Subject: Mg2ScN2Br ML-estimated atomic volume
Hi, the value is 14.62 Å^3.
The ML-estimated volume per atom of MgHgPt2 is generally given as 16.22 Å³/atom.
H8C16I3O12F4 has an ML-estimated mean atomic volume that is 13.5 Å³.
O3ZrN has an ML-estimated volume per atom that is 11.8 Å³.